Predictions of a model fitted to DFT for materials that may not exist (not simulated directly).

At the ML-DFT-r2SCAN level, InAs (001) covered by CuTe shows a specific interface energy γi of 0.4 J/m2.
According to an ML model of an optimally tuned hybrid with spin-orbit coupling, PtSO₄ (platinum(II) sulfate) (space group No. 15) has an estimated electronic band gap of 4.8 eV.
At the ML-r²SCAN+rVV10 level, Ga(010) on TaN-ended Ta2N(−12−11) (ε-Fe2N structure) (remark: this method failed a lab check) shows a work of separation (WoS) of 2.8 J/m2.
According to an ML model of a learned potential, a-Al-Si-La-Y-O (cation ratio Al:Si:La:Y = 45:28:18:9) has a ρ of 3.7 g/cc.